Machine-learning estimates for possibly hypothetical materials (not calculations)

Compound & Symmetry & System & Functional & Remark & Result \\
\hline
HfSiO4(100) on a Sc2S3(001) substrate & - & - & ML-r2SCAN+rVV10 with HSE06 band edges & - & valence offset (film less substrate) -3.1 eV \\
SrLa2Al2O7 & I4mm & - & ML-r2SCAN+U & without LO-TO splitting & highest zone-center phonon frequency 715 cm⁻¹ \\
Pnma Sr2Sn(100) on P21/c As2S3(010) & - & - & ML-r2SCAN+rVV10 with HSE06 band edges & - & valence offset (film less substrate) 1.7 eV \\
TlGeSe3 & Pbca, #61 & Br substitutional on Se & ML-r2SCAN+rVV10 with HSE06 band edges & further charges may be stable & transition level above valence band (+1/0) 1.2 eV \\
melt-quenched amorphous Se-Ge-Sb (24 at.% Ge and 10 at.% Sb, balance Se) & - & - & ML-r2SCAN+rVV10 & a learned potential made the glass & Young's modulus 16 GPa \\
melt-quenched amorphous zinc germanium oxide (Ge/(Zn+Ge) = 0.37) & - & - & ML-r2SCAN+rVV10 & a learned potential made the glass & Young's modulus 81 GPa \\
Sn3LiNb5 & P63/mcm, #193 & - & ML-r2SCAN, quasi-harmonic to first order & - & mean linear thermal expansion at 300 K by r2SCAN 8 10⁻⁶/K \\
Pd2EuSi2 & I4/mmm, #139 & (101) slab & ML-DFT (r2SCAN) & - & work function 2.7 eV \\
WRb3O3F3 & P-4m2, #115 & (114) slab & ML-r2SCAN+rVV10 & - & ionization potential 5.3 eV \\
Ge/CdMgS (31.25% Cd) heterostructure on InP(001) & - & - & ML-HSE06+SOC & this method failed a lab check & electron barrier from the first layer into the second 0.5 eV \\
Rb2GeTeO6 & R3, #146 & - & ML-DD-r2SCANH with spin-orbit coupling & - & predicted band gap 6.4 eV \\
Br solute in Ta at 800 K & - & - & ML-DFT (r2SCAN) & - & free energy of segregation to grain boundaries -1.5 eV \\